Estimates, from a fitted model

For each compound: ML-estimated refractive index; ML-estimated Debye temperature [K]
Ba2O17V6 is 2.12 350
Zn0.986Te0.7399S0.0151Sb0.259 is 3.03 235
Al₂Ag₃Na₃F₁₂ is 1.45 346
CaMgGe₂O₆ is 1.78 519
NiCa₂Ge₂SO₁₀ is 1.70 440
Al₃O₈Sr₂Tm is 1.71 475
SmDy₃SO₉ is 1.89 400
P₂Si₂O is 2.58 448
K2Ca2Cr3O12 is 1.82 325
Rb2Fe2S3O12 is 1.62 372
Ag₂Cu₂S₃O₁₂ is 1.81 299
AgGe2BO6 is 1.78 401
PtAlCsO₄ is 1.92 276
Cs₂Ca₂W₃O₁₂ is 1.75 241
Ba2SeO5 is 1.76 293
TiBiIO₃ is 2.58 245